Learned estimates of DFT results for known or invented materials.

Crystal & Symmetry & Case & Theory & Remark & Result \\
\hline
monoclinic NdPrF$_{6}$ & No. 5 & fluorine self-interstitial, in the growth regime where the defect forms most readily & ML-r²SCAN with HSE06 band edges & further charges may be stable & E$_{form}$ (E$_{F}$ at midgap) -0.8 eV \\
SnWO4 & P21/c & C on O's site & an ML model of the study of a defect (r²SCAN+rVV10, against HSE06's band edges) & further charges may be stable & E$_{form}$ (mid-gap Fermi level, growth conditions favoring the defect) 3.8 eV \\
tetragonal H$_{4}$CNO$_{3}$ & No. 113 & hydrogen self-interstitial, in the growth regime where the defect forms most readily & ML-r²SCAN with HSE06 band edges & further charges may be stable & E$_{form}$ (E$_{F}$ at midgap) 1.4 eV \\
CdZnTe2 & P-4m2 & V on Zn's site, in the growth that favours it most & ML-r²SCAN+rVV10 with HSE06 band edges & further charges may be stable & E$_{form}$ (E$_{F}$ at midgap) 1.0 eV \\